Approximate values from a learned model for possibly hypothetical materials (not simulated directly)

[ML-r²SCAN+rVV10] N4H12CaO10 (P-1), (010)-oriented surface: predicted gap at face = 3.46 eV
[ML-r²SCAN] cadmium indium selenide (Fd-3m), (110)-oriented surface: predicted gap at face = 0.38 eV
[ML-r²SCAN+rVV10] Li2Sc2SiHgGeTe8 (P-1), (001)-oriented surface: predicted gap at face = 0.98 eV
[ML-r²SCAN] Ba2La2O5 (Cm), (20-1) surface: predicted gap at face = 2.94 eV
[ML-r²SCAN] Sc2LiRbO4 (P63/mmc), (0001)-oriented surface: predicted gap at face = 1.95 eV
[ML-r²SCAN] KSbP2S6 (P21), (10-1)-oriented surface: predicted gap at face = 2.47 eV
[ML-r²SCAN] Zn2CdH6P4O16 (P21/m), (100)-oriented surface: predicted gap at face = 4.74 eV
[ML-r²SCAN] Gd2CuO4 (Cmce), (110) surface: predicted gap at face = 0.40 eV
[ML-r²SCAN+rVV10] tritin octafluoride (P21/c), (10-2)-oriented surface: predicted gap at face = 3.73 eV
[ML-r²SCAN+U] strontium nickel tungstate (Fm-3m), (110)-oriented surface: predicted gap at face = 2.45 eV
[ML-r²SCAN+rVV10] Na2IrO6H6 (P-1), (01-1)-oriented surface: predicted gap at face = 0.42 eV
[ML-r²SCAN] Sr2YTa3O11 (Immm), (010) surface: predicted gap at face = 2.93 eV
[ML-r²SCAN] NpIn2ScO8 (Cmmm), (201)-oriented surface: predicted gap at face = 0.63 eV
[ML-r²SCAN] Na3VOTe3 (Cmc21), (100) surface: predicted gap at face = 0.98 eV
[ML-r²SCAN] Sn2Mg6Si (Immm), (101)-oriented surface: predicted gap at face = 0.29 eV
[ML-r²SCAN] Sr9SiGe3O (I4/m), (110)-oriented surface: predicted gap at face = 0.24 eV
[ML-r²SCAN+rVV10] V2Se9 (C2/c), (130)-oriented surface: predicted gap at face = 0.91 eV
[ML-r²SCAN+rVV10] CdC2N3 (Cmcm), (110)-oriented surface: predicted gap at face = 2.63 eV
[ML-r²SCAN] MgCd3O4 (Pmn21), (010) surface: predicted gap at face = 0.69 eV
[ML-r²SCAN] AlRbSi (P63/mmc), (10-15)-oriented surface: predicted gap at face = 0.28 eV
[ML-r²SCAN+U] FeZrO3 (R-3c), (10-14)-oriented surface: predicted gap at face = 2.22 eV
[ML-r²SCAN] SnAc3S6 (R-3), (0001)-oriented surface: predicted gap at face = 0.55 eV
[ML-r²SCAN] Nd3NaSi4Sb6Te19 (P21/c), (100)-oriented surface (remark: 4f levels left out): predicted gap at face = 0.78 eV
[ML-r²SCAN+rVV10] ReK2TeI5 (Pnma), (101)-oriented surface: predicted gap at face = 0.84 eV
[ML-r²SCAN+rVV10] ZnCdTe2 (P-4m2), (001) surface: predicted gap at face = 1.39 eV
[ML-r²SCAN+rVV10] GdCsSe2 (R-3m), (02-21)-oriented surface: predicted gap at face = 2.08 eV
[ML-r²SCAN+U] Ni2S3O8 (C2/c), (010)-oriented surface: predicted gap at face = 2.79 eV
[ML-r²SCAN] GaZn2PN4 (Pmn21), (110)-oriented surface: predicted gap at face = 2.40 eV
[ML-r²SCAN] Sr4AlCr2InS10 (P21), (102) surface: predicted gap at face = 1.22 eV
[ML-r²SCAN+rVV10] Ag2SiS3 (P21/c), (102) surface: predicted gap at face = 1.77 eV
[ML-r²SCAN+U] CuBa2TeO6 (Cmc21), (021)-oriented surface: predicted gap at face = 0.91 eV
[ML-r²SCAN+rVV10] NbFr3S4 (Pnma), (001)-oriented surface: predicted gap at face = 2.86 eV